Estimates for ideal, clean interfaces

surrogate r2SCAN+rVV10 gives Pm-3m RuAl(100) on P63/mmc Re(10-10) an ideal work of separation of 5.62 J m-2. surrogate r2SCAN+rVV10 predicts that YOF (0001) grown on DyCl₃ (021) has an ideal work of separation of 0.35 J m-2.